Machine-learning estimates (not simulated directly):

Calculations on the K₀.₅Na₀.₅SbO₃/BiGaO₃ heterojunction, pseudomorphic on SrTiO₃(001) with an ML model of a dielectric-dependent hybrid + SOC (remark: this method failed a lab check) yield an electron barrier from the first layer into the second layer of 2.4 eV.